compound, space group, case, method, ionization energy [eV]
GeO2, Pna21, (210) facet, ML-r2SCAN, 8.08